Machine-learning estimates, not calculations

| formula | theory | remark | interfacial work of separation [J m-2] |
|---|---|---|---|
| Fm-3m ErSb(100) on Fm-3m Pt(110) | ML-predicted r2SCAN+rVV10 | - | 3.19 |
| NiTe2(0001) (P-3m1) on a SrZn2As2(0001) (P-3m1) substrate | ML-predicted r2SCAN+rVV10 | this method failed a lab check: work of separation | 0.45 |
| Fe3Si(100) (Fm-3m) on a V3B2(201) (P4/mbm) substrate | ML-predicted r2SCAN+rVV10 | - | 4.79 |
| Pt(001) on CaTiO3(100) (orthorhombic perovskite structure) | ML-predicted r2SCAN+rVV10 | this method failed a lab check: a work of adhesion's change between two substrates | 1.11 |
| Pt2Si(101) (I4/mmm) on a BiOI(001) (P4/nmm) substrate | ML-predicted r2SCAN+rVV10 | this method failed a lab check: work of separation | 0.56 |
| Fe(110) (Im-3m) on a SrAgP(10-12) (P6_3/mmc) substrate | ML-predicted r2SCAN+rVV10 | this method failed a lab check: work of separation | 2.13 |
| V(111) (Im-3m) on a CuMnAs(100) (P4/nmm) substrate | ML-predicted r2SCAN+rVV10 | - | 3.66 |
| Ti5Al2C3(0001) (R-3m) on a KPrO2(10-14) (R-3m) substrate | ML-predicted r2SCAN+rVV10 | this method failed a lab check: work of separation | 0.93 |
| YbIn(110) (Pm-3m) on a FePt(100) (P4/mmm) substrate | ML-predicted r2SCAN+rVV10 | - | 3.26 |
| RbAlF4(001) (P4/mbm) on a CaMoO4(001) (I4_1/a) substrate | ML-predicted r2SCAN+rVV10 | - | 0.22 |
| La(111) on B-ended TaB2(0001) (aluminium diboride structure) | ML-predicted r2SCAN+rVV10 | this method has passed no lab check, and failed one on pairs that react | 3.77 |
| Pnma PdGe(111) on R-3m RbNdO2(0001) | ML-predicted r2SCAN+rVV10 | this method failed a lab check: work of separation | 0.57 |